Estimates, from a fitted model

Columns: ML-estimated elastic stiffness c_12 [GPa]; ML-estimated bulk modulus B [GPa]; ML-estimated Debye temperature [K]; ML-estimated highest optical mode frequency [meV]; ML-estimated volume per atom [Å^3]
MnRuSi (P-62m) 121 169 440 50 13.3
K2CuI6 12.3 13.6 110 23 38
Mo3Sb6.59Te0.41 74 113 290 32 22
Mo3Bi6.2Se0.8 50 71 170 27 25
CrIrNi (Fm-3m) 184 233 420 31 12.6
LaO 61 129 360 38 17.1
NiSeF 59 80 310 47 14.7
Y0.92Se0.08 (P6_3/mmc) 29.5 44.3 240 21 31